These calculated values have been blurred a little, so none is exact.

The approximate HSE06 data give the complex binding energy (energy cost of separating the pair) for EF = Ev + Eg/2 for F on S's site next to F on S's site in 2H-MoS2 (P63/mmc) as about 0.30 eV.
Evaluating the (6+/4+) charge transition level below the CBM for N on O's site next to Ta on Hf's site in HfO2 (Pca21) (remark: the host may rearrange around N_O–Ta_Hf(+6); N_O–Ta_Hf(+6) may not be converged) with approximate HSE06 gives about 5.2 eV.
Property: impurity energy on the As sublattice in the first atomic plane of GaAs, referenced to the principal interfacial site; system: C in place of As or P at the interface of In0.5Ga0.5P on GaAs(001) (1.56×10¹⁴ per cm²); approximate r2SCAN value: about 0.0 eV.
The approximate r2SCAN result for the upper-bound migration barrier for 2D percolation within the (0 0 1) plane of migration of the germanium interstitial in ordered crystalline IGZO (net charge +4) (remark: In r2SCAN a form with the displaced host atom further from the guest, or the host further rearranged, lies up to 0.9 eV below the lowest compact form) is about 2.13 eV.
Result for the interface of SrZrₓTi₁₋ₓO₃ (x = 0.25) with KₓNa₁₋ₓSbO₃ (x = 0.5), strained to K₀.₅Na₀.₅SbO₃ (001), approximate dielectric-dependent hybrid + SOC level, valence band lineup (SrZr₀.₂₅Ti₀.₇₅O₃ measured from K₀.₅Na₀.₅SbO₃): 0.72 eV.
The value we adopt for the approximate HSE06 (+/0) charge transition level above the VBM of W on Hf's site next to a vacancy of Zr in HfZrO4 (Pc, an ordered alloy) (remark: the host may rearrange around W_Hf–v_Zr(+1); a level of W_Hf–v_Zr may be missing) is about 1.7 eV.
The (+/-) charge transition level above the VBM for Li on Zn's site next to S on O's site in wurtzite ZnO (P63mc), according to approximate PBE0, is about 1.04 eV.
For MoB on Ga2AsP(001) (remark: this method failed its lab check), we find the approximate r2SCAN with HSE06 band edges Schottky barrier height for holes to be about 0.7 eV.
Turning to a Nᵢ-Oᵢ pair in 4H-silicon carbide (remark: N_i–O_i can rearrange into a lower defect), the approximate HSE06 metastable (0/-) charge transition level below the CBM amounts to about 1.72 eV.
The approximate r2SCAN functional places the energy of segregation to the interface from within In₀.₅Ga₀.₅As for interstitial H at the In₀.₅Ga₀.₅As/InP(001) interface (1.43 × 10¹⁴ atoms per square centimeter) at about 0.03 eV.
Turning to the interface of ZnS₁₋ₓSeₓ (x = 0.875) with ZnₓCd₁₋ₓSe (x = 0.8125), strained to GaAs (001), the approximate HSE06 + SOC conduction band lineup (Zn₀.₈₁₂₅Cd₀.₁₈₇₅Se measured from ZnS₀.₁₂₅Se₀.₈₇₅) amounts to about 0.1 eV.
The approximate r2SCAN+rVV10 with HSE06 band edges value of the conduction band lineup (SnS measured from WSTe) for a bilayer with SnS on top of WSTe is about 0.07 eV.
